Compound & Method & Remark & Hole barrier from the first layer into the second [eV] \\
\hline
Al0.0625Ga0.9375As0.4375Sb0.5625/In0.4375Al0.5625As on In0.625Ga0.375P(001) & ML-HSE06 + spin-orbit coupling & this method failed a lab check & 0.85 \\
In0.125Ga0.875As0.9375P0.0625/GaAs0.125P0.875 on GaP(001) & ML-HSE06 + spin-orbit coupling & this method failed a lab check & 0.64 \\
junction between ZnO and In$_{0.125}$Al$_{0.1875}$Ga$_{0.6875}$N on a (0001) GaN substrate & ML-HSE06 + spin-orbit coupling & this method failed a lab check & 0.07 \\
junction between AlGaAs (Al content 56.25%) and ZnMgSe (Zn content 68.75%) on a (110) GaAs substrate & ML-HSE06 + spin-orbit coupling & this method failed a lab check & 0.97 \\